Surrogate-model predictions

At the ML-predicted HSE06 hybrid DFT level, the Cu$_{\mathrm{Zn}}$-Al$_{\mathrm{Zn}}$ associate in zinc-blende ZnTe (remark: shallow levels aren't counted) shows a (+1/0) defect level above the top of the valence band of 0.04 eV.
According to ML-HSE06 hybrid DFT, the O$_{\mathrm{Be}}$-Cd$_{\mathrm{Be}}$ associate in wurtzite BeO (space group P6$_3$mc) has an E$_b$ (energy released on pairing) for Fermi level in the middle of the gap of 0.95 eV.
According to surrogate HSE06 hybrid DFT, the Y$_{\mathrm{Zn}}$-Ga$_{\mathrm{Zn}}$ associate in wurtzite ZnO has an E$_b$ (energy released on pairing) for (Ga$_{\mathrm{Zn}}$-Y$_{\mathrm{Zn}}$)$^{+2}$ from Ga$_{\mathrm{Zn}}^{+1}$ + Y$_{\mathrm{Zn}}^{+1}$ of -0.43 eV.
According to ML-predicted HSE06 hybrid DFT, the Be$_{\mathrm{Hf}}$-Al$_{\mathrm{Hf}}$ associate in ZrHfO$_4$ (space group Pc) (an ordered alloy) has an E$_b$ (energy released on pairing) for (Al$_{\mathrm{Hf}}$-Be$_{\mathrm{Hf}}$)$^{-1}$ from Al$_{\mathrm{Hf}}^{-1}$ + Be$_{\mathrm{Hf}}^{0}$ of 1.21 eV.